Formula & Theory & Remark & Work per unit area to separate the interface into two free surfaces [J/m2] \\
\hline
W$_{5}$Si$_{3}$(100) (I4/mcm) on YOF(0001) (R-3m) & ML-r2SCAN+rVV10 & this method failed a lab check & 0.63 \\
Ni(111) (Fm-3m) on ZnGeP$_{2}$(110) (I-42d) & ML-r2SCAN+rVV10 & this method failed a lab check & 2.74 \\
Sb$_{2}$Te$_{3}$(0001) (R-3m) on Cu$_{2}$CdSiTe$_{4}$(110) (I-42m), coincidence cell 2 & ML-r2SCAN+rVV10 & this method failed a lab check & 0.27 \\
MgAu(100) (Pm-3m) on BeTe(110) (F-43m) & ML-r2SCAN+rVV10 & this method failed a lab check & 0.81 \\
P21/c SrNb2O6(010) on Pm-3m BaSnO3(110), fit 3 & ML-r2SCAN+rVV10 & this method failed a lab check & 1.78 \\
Fddd TiSi2(010) on Fm-3m PbSe(110) & ML-r2SCAN+rVV10 & this method failed a lab check & 1.17 \\
Zr$_{2}$N$_{2}$S(0001) (P6$_{3}$/mmc) on Ga$_{2}$O$_{3}$(0001) (R-3c) & ML-r2SCAN+rVV10 & this method failed a lab check & 1.37 \\
Si$_{3}$N$_{4}$(10-10) (P31c) on La$_{2}$Hf$_{2}$O$_{7}$(110) (Fd-3m) & ML-r2SCAN+rVV10 & this method failed a lab check & 2.02 \\
GdTaO$_{4}$(010) (P2/c) on PbZrO$_{3}$(001) (Pbam) & ML-r2SCAN+rVV10 & this method failed a lab check & 1.46 \\
Pbcm TlF(100) on Pnma YF3(101) & ML-r2SCAN+rVV10 & this method failed a lab check & 0.32 \\
NbB(010) (Cmcm) on Sr$_{2}$In$_{2}$O$_{5}$(100) (Ima2) & ML-r2SCAN+rVV10 & this method failed a lab check & 3.59 \\
Pd$_{2}$Ge(10-10) (P-62m) on Sr$_{3}$V$_{2}$O$_{8}$(0001) (R-3m) & ML-r2SCAN+rVV10 & this method failed a lab check & 0.82 \\
Ti$_{2}$AlC(0001) (P6$_{3}$/mmc) on ZrS(001) (P4/nmm) & ML-r2SCAN+rVV10 & this method failed a lab check & 2.84 \\
CuAlS$_{2}$(101) (I-42d) on Ir$_{4}$Si$_{5}$(001) (P2$_{1}$/m) & ML-r2SCAN+rVV10 & this method failed a lab check & 1.49 \\
P63/mmc Ti2GaC(0001) on R-3 ZnGeO3(0001) & ML-r2SCAN+rVV10 & this method failed a lab check & 2.78 \\
Im-3m Mo(110) on P-6m2 MoP(10-10) & ML-r2SCAN+rVV10 & this method failed a lab check & 4.74 \\
NbN(100) (Fm-3m) on YOF(0001) (R-3m) & ML-r2SCAN+rVV10 & this method failed a lab check & 0.66 \\
Fm-3m Cu(100) on P21/m ZrS3(001) & ML-r2SCAN+rVV10 & this method failed a lab check & 1.42 \\
SrS(100) (Fm-3m) on ZnSb$_{2}$O$_{6}$(100) (P4$_{2}$/mnm) & ML-r2SCAN+rVV10 & this method failed a lab check & 0.76 \\
TaSe$_{3}$(10-1) (P2$_{1}$/m) on YSi$_{2}$(11-20) (P6/mmm) & ML-r2SCAN+rVV10 & this method failed a lab check & 0.60 \\
F-43m CdS(100) on Fm-3m Cu(100), fit 3 & ML-r2SCAN+rVV10 & this method failed a lab check & 1.81 \\
BaF$_{2}$(111) (Fm-3m) on RbCaF$_{3}$(100) (Pm-3m) & ML-r2SCAN+rVV10 & this method failed a lab check & 0.59 \\
Pnma TiSi(210) on F-43m BP(110) & ML-r2SCAN+rVV10 & this method failed a lab check & 2.08 \\
Na$_{2}$PtO$_{2}$(001) (Immm) on MoO$_{3}$(100) (Pnma) & ML-r2SCAN+rVV10 & this method failed a lab check & 0.91 \\